Surrogate-model predictions

Calculations on an extra H atom between lattice sites paired with the As_O substitutional defect at nearest-neighbour distance in bixbyite In2O3 with ML-HSE06 yield a complex binding energy for total charge +4 of -0.69 eV. Calculations on the C_i-H_i pair in monoclinic ZrO2 with ML-predicted HSE06 yield a binding energy of the pair in charge state +5 of -0.32 eV. Calculations on Li on the In sublattice paired with Cr at an interstitial site at nearest-neighbour distance in crystalline InGaZnO4, with Ga and Zn ordered in rows with ML-estimated HSE06 yield a complex binding energy for total charge 0 of 2.81 eV. With ML-HSE06, we obtain for the In_Be-V_Be complex in wurtzite BeO a binding energy with pair and constituents neutral of 7.31 eV. With estimated HSE06, we obtain for a Ge_Al substitution paired with selenium at an oxygen site in α-Al2O3 a pair binding energy (Ge_Al(-2) + Se_O(0) → Ge_Al–Se_O(-2)) of 0.87 eV. With estimated HSE06, we obtain for Re substituting for Si immediately neighbouring the Sc_Si substitutional defect in beta-Si3N4 a binding energy (positive if they attract) (Fermi level at mid-gap) of 0.73 eV. With ML-estimated HSE06, we obtain for the first-neighbour pair formed by the H_i defect and the P-on-Hf substitution in HfZrO4 (Pc) (an ordered alloy) an energy gain upon P_Hf(+1) + H_i(+1) → P_Hf–H_i(+2) of 0.57 eV. Calculations on strontium at a tin site next to tungsten substituting for tin in rutile SnO2 (P42/mnm) with estimated HSE06 yield a binding energy evaluated at the conduction band's bottom of 1.47 eV. With estimated HSE06, we obtain for the Be_W-Lu_W pair in bulk 2H-WSe2 a pair binding energy (Be_W(-2) + Lu_W(-1) → Be_W–Lu_W(-3)) of 0.17 eV. Calculations on the P_O-Sr_Mg complex in rock-salt MgO with ML-HSE06 yield an energy released by the reaction P_O(+5) + Sr_Mg(0) → P_O–Sr_Mg(+5) of 0.79 eV. Calculations on the Na_i defect with the Sc_Si substitutional defect as its nearest neighbour in SiGe, ordered as zinc blende (the real alloy is random) with ML-HSE06 yield a binding energy for E_F pinned at mid-gap of 0.52 eV. Calculations on N occupying one B site as a nearest neighbour of substitutional Si on the B site in bulk hexagonal BN with ML-estimated HSE06 yield a binding energy evaluated at the conduction band's bottom of 1.02 eV. Calculations on a C_N substitution beside arsenic replacing an oxygen atom in orthorhombic Si2N2O with estimated HSE06 yield a pair binding energy (As_O(+2) + C_N(+1) → As_O–C_N(+3)) of 1.45 eV. Calculations on substitutional Zr on the Hf site and the Cr interstitial on neighbouring sites in polar orthorhombic HfO2 with surrogate HSE06 yield a complex binding energy, Zr_Hf(0) + Cr_i(+3) → Zr_Hf–Cr_i(+3) of 0.05 eV. With surrogate HSE06, we obtain for interstitial Cu next to interstitial Na in wurtzite ZnO (P63mc) a binding energy (Fermi level at the conduction band's bottom) of -0.27 eV. With ML-predicted HSE06, we obtain for Li on the Y site beside Be substituting for Y in cubic Y2O3 a neutral binding energy of 1.48 eV. With estimated HSE06, we obtain for the As_S-As_S pair in zinc-blende ZnS (F-43m) a binding energy (positive if they attract) (As_S(0) + As_S(+1) → As_S–As_S(+1)) of 0.94 eV. Calculations on the Si monovacancy directly beside the Co-on-Si substitution in 4H-SiC with ML-HSE06 yield a binding energy (positive if they attract) (between neutral defects) of 0.72 eV. With ML-HSE06, we obtain for F on the O sublattice with Re at a site normally held by Ga as its nearest neighbour in beta-Ga2O3 (C2/m) a binding energy evaluated at mid-gap of -0.93 eV. Calculations on an interstitial P atom immediately neighbouring the Be_Ga substitutional defect in zinc-blende GaP with ML-HSE06 yield a binding energy (positive if they attract) (Fermi level at the valence band's top) of 1.52 eV. With ML-predicted HSE06, we obtain for a nearest-neighbor pair of a fluorine atom at an interstitial site and bromine replacing an arsenic atom in zinc-blende GaAs (F-43m) a complex binding energy with E_F at the conduction band's bottom of 0.47 eV. With surrogate HSE06, we obtain for substitutional Cd on the Si site paired with the C interstitial at nearest-neighbour distance in diamond cubic Si a binding energy (positive if they attract) (Cd_Si(0) + C_i(0) → Cd_Si–C_i(0)) of 1.58 eV. Calculations on the Cu_Ga substitutional defect with one Te atom in place of a host N atom as its nearest neighbour in hexagonal GaN with ML-predicted HSE06 yield a binding energy (positive if they attract) (Cu_Ga(0) + Te_N(+2) → Cu_Ga–Te_N(+2)) of 2.14 eV. Calculations on Fe occupying one Al site and Re substituting for Al side by side in wurtzite AlN with ML-HSE06 yield a binding energy (Fermi level at mid-gap) of 0.41 eV.